All results below come from a machine-learned surrogate that estimates what the named method would give; none is a calculation or measurement. Some random noise has been added.

The table lists the ML-estimated HSE06 E_b for neutral defects (positive if bound) for Ag on Be's site next to interstitial Mo in wurtzite BeO (P63mc) as 7.2 eV.
Property: binding energy of the complex (neutral defects, isolated defects minus complex); system: Hf on Zn's site next to Re on Zn's site in zinc-blende ZnS (F-43m); ML-estimated HSE06 value: about 1.4 eV.
Our ML-estimated HSE06 estimate of the total complex binding energy (summed formation energies of the neutral constituents minus that of the neutral cluster) for a vacancy decorated with two Ga and two Te on adjacent substitutional sites in Ge is about 5.8 eV.
The ML-estimated HSE06 number for the capture energy (drop in energy on adding one neutral interstitial to the neutral cluster) of a single Au interstitial held at a vacancy decorated with three Zn on adjacent substitutional sites in diamond-cubic Ge (Fd-3m) is 4.1 eV.
Here the vacancy-dopant cluster binding energy (amount by which the neutral cluster lies below all its isolated neutral parts) for a monovacancy with one Be and one Ge substituted in its first shell in diamond cubic Si (Fd-3m) is given by ML-estimated HSE06 as 2.5 eV.
Applied to interstitial Na next to interstitial Pd in ceria (CeO2) (Fm-3m), ML-estimated HSE06 gives the association energy for neutral pair from neutral constituents (positive = bound) as 1.2 eV.
ML-estimated HSE06 | the Cu-Ni pair (Cuᵢ–Ni_{Si}) in ZrSiO₄ (I4₁/amd) | Eb for neutral pair from neutral constituents (positive means attraction) | 5.5 eV
The ML-estimated r2SCAN value of the best-site segregation energy (interface minus semiconductor interior) for interstitial Pd placed at the LaIr2-on-SiGe(100) interface (remark: an idealized interface) is -1.6 eV.
For the selenium–sulfur complex (Se_C–S_i) in 4H-silicon carbide (P6_3mc, #186), we find the ML-estimated HSE06 Eb (energy released on pairing) for neutral pair from neutral constituents to be 2.61 eV.
For the association energy (isolated defects minus complex) for neutral defects of the Au–H complex (Au(Ge)–H(i)) in zinc-blende SiGe (F-43m, atomically ordered alloy), ML-estimated HSE06 yields about 1.5 eV.
Turning to the C_O–Si_Hf center in m-HfO2, the ML-estimated HSE06 E_b for neutral pair from neutral constituents (positive = bound) amounts to 2.08 eV.
The ML-estimated HSE06 result for the binding energy (positive if they attract) (between neutral defects) of Ni on B's site next to interstitial Ag in BN (F-43m) is 2.7 eV.
